# Output of a DFT surrogate for materials that may not exist (not simulated directly)

| Formula | Space group | System | Functional | Remark | Result |
|---|---|---|---|---|---|
| ZnBeS2 | Pna21, no. 33 | F incorporated on the S sublattice | an ML model of the study of a defect (r²SCAN, against HSE06's band edges, with one trapped carrier's self-interaction removed) | further charges may be stable | formation energy of the defect with the Fermi level at mid-gap, under growth conditions that favour it 1.8 eV |
| Ca2SiO4 | Pbca | interstitial H | an ML model of the study of a defect (r²SCAN, against HSE06's band edges) | further charges may be stable | formation energy of the defect with the Fermi level at mid-gap, under growth conditions that favour it 1.3 eV |
| SnGeO4 | Cmmm | interstitial Li | an ML model of the study of a defect (r²SCAN, against HSE06's band edges) | further charges may be stable | formation energy of the defect with the Fermi level at mid-gap, under growth conditions that favour it -0.3 eV |
| ordered In0.25Al0.75Sb | I-42m, no. 121 | H interstitial | an ML model of the study of a defect (r²SCAN, against HSE06's band edges) | further charges may be stable | formation energy of the defect with the Fermi level at mid-gap, under growth conditions that favour it 1.7 eV |
| Sr3Ga3SbSi2O14 | P321, no. 150 | S incorporated on the Sb sublattice, in the growth that favours it most | ML-r²SCAN with HSE06 band edges | further charges may be stable | formation energy for EF in the middle of the band gap 1.4 eV |
| Ga2GeSe | I-42d | Se on Ga's site, in the growth that favours it most | ML-r²SCAN+rVV10 with HSE06 band edges | further charges may be stable | formation energy for EF in the middle of the band gap 2.6 eV |
| In2AlCrS6 | C2/c | Sn on In's site, in the growth that favours it most | ML-r²SCAN with HSE06 band edges | further charges may be stable | formation energy for EF in the middle of the band gap 0.2 eV |
| Ra3Nb2O2(PO4)4 | Pmn21, no. 31 | N incorporated on the O sublattice, in the growth that favours it most | ML-r²SCAN with HSE06 band edges | further charges may be stable | formation energy for EF in the middle of the band gap 2.3 eV |